Approximate values from a learned model for materials that may not exist (not calculations)

compound, space group, theory, remark, result
NbInAu2(100) surface, "I4/mmm, No. 139", ML-DFT-r2SCAN, -, workfunction 4.5 eV
Hf3Sc2Si4, "P2_1/c, No. 14", "ML-r2SCAN, quasi-harmonic to first order", -, mean linear thermal expansion coefficient at room temperature from r2SCAN 8 10⁻⁶/K
Ti3Rh5 deposited on GaN(0001), -, ML-DFT-r2SCAN, -, specific interfacial energy 1.7 J m⁻²
"largely disordered BeW–HfO2 interface, interfacial oxygen 2 nm⁻²", -, ML-DFT-r2SCAN, a learned potential made the glass; this method failed a lab check, "effective gate work function φ_m,eff 4.0 eV"